# Properties predicted by machine learning for possibly hypothetical materials

ML-r²SCAN+rVV10 run on Pnma BaH2(001)/F-43m CdTe(110) stack (remark: this method failed a lab check) finished: work per unit area to separate the interface into two free surfaces = 0.6 J m-2